B₁₄Se₁₅ (P-1, #2)
functional: ML-r2SCAN+U
Poisson's ratio ν: 0.213